Surrogate-model predictions for known or invented materials.

We ran ML-r2SCAN on orthorhombic Li₁₁Hf₂ScMo₂N₁₀ [No. 43] and found that its mean electron mass is 1.2 m_e. When monoclinic Bi₂ZnO₄ [No. 14] is calculated with ML-r2SCAN+rVV10, the mean electron mass is 1.0 m_e. When tetragonal Sr₃In₂O₅Br₂ [No. 139] is calculated with ML-r2SCAN, the mean electron mass is 0.3 m_e. When monoclinic ordered DyBr₁.₅Cl₁.₅O₉ [No. 5] is calculated with ML-r2SCAN, the mean electron mass is 4 m_e. When Ba12Th3NbBiO22 [Pmmn] is calculated with ML-r2SCAN, the mean electron mass is 1.4 m_e. We ran ML-r2SCAN on orthorhombic Sr₃Sn₂O₇ [No. 63] and found that its mean electron mass is 0.4 m_e. When monoclinic P₇O₁₃ [No. 11] is calculated with ML-HSE06, the mean electron mass is 3 m_e. We ran ML-r2SCAN on BaCr2(SeO3)4 [P-1] and found that its mean electron mass is 4 m_e. We ran ML-r2SCAN+rVV10 on C10H13BrSb2 [P21] and found that its mean electron mass is 2.6 m_e. When orthorhombic Ge₆H₅N₃O₂ [No. 19] is calculated with ML-r2SCAN+rVV10, the mean electron mass is 1.3 m_e. We ran ML-r2SCAN on Rb2C2O4 [P21/c] and found that its mean electron mass is 5 m_e. We ran ML-r2SCAN+U on K2VF6 [C2/m] and found that its mean electron mass is 22 m_e. When trigonal Ba₂MgCl₆ [No. 147] is calculated with ML-r2SCAN+rVV10, the mean electron mass is 0.9 m_e. When monoclinic In₂AlAsP₂ [No. 5] is calculated with ML-r2SCAN+rVV10, the mean electron mass is 0.13 m_e. When tetragonal La₂(HF)₂(AsF₆)(HF₂)₂F [No. 95] is calculated with ML-r2SCAN, the mean electron mass is 14 m_e. When tetragonal ZnCoSe₂ [No. 115] is calculated with ML-r2SCAN, the mean electron mass is 3 m_e.